Estimates, from a fitted model

# ML-estimated refractive index; ML-estimated coefficient of thermal expansion [10⁻⁶ K⁻¹]
NdClO3 | 1.8, 30
K2LiGaF6 | 1.4, 27
K2Mn1.9Zn0.1S3O12 | 1.6, 19
Zn2Cu(PO4)2 | 1.7, 9
In2.085Te0.6S2.4 | 2.5, 9
La4Co2SiO10 | 2.0, 10
NbPbF9 | 1.5, 23
SnH8N2F6 | 1.4, 27
Ge2O8Sr2Ti | 1.8, 9
Rb2NaGaF6 | 1.4, 27
CaAu2F8 | 1.5, 24
Tl6Si3Sb2Cl24 | 1.9, 28
AgSrF3 | 1.5, 20
Sc0.038Mn0.98Al0.002Fe0.01Sn0.97B2O6 | 1.8, 7.1
Ca2MgSb2(H2O5)2 [P-1] | 1.8, 12
Gd2Ir2Ru6SO18 | 2.6, 6.2